Estimated by a model fitted to DFT

tetragonal Cu2CdGeSe4(001)/cubic MgS(100) by ML-predicted r²SCAN+rVV10 -> work of separation W_sep 0.37 J/m²
Al-terminated 211 MAX-structured V2AlC(0001) covered by Au(111) by ML-predicted r²SCAN+rVV10 (remark: this method has passed no lab check, and failed one on pairs that react) -> work of separation W_sep 3.01 J/m²
fluorite-type NiSi2(110)/hexagonal ZrB2(0001) by ML-predicted r²SCAN+rVV10 -> work of separation W_sep 4.04 J/m²
tetragonal HfO2(100)/cubic MgSe2(110) by ML-predicted r²SCAN+rVV10 -> work of separation W_sep 1.15 J/m²